{"compound": "Be2 F11 K3 Zn1", "space_group": "#8", "method": "ML-r2SCAN", "estimated band gap [eV]": 0.94}
{"compound": "Al2 Bi3 Y1", "space_group": "#36", "method": "ML-TASK", "estimated band gap [eV]": 0.71}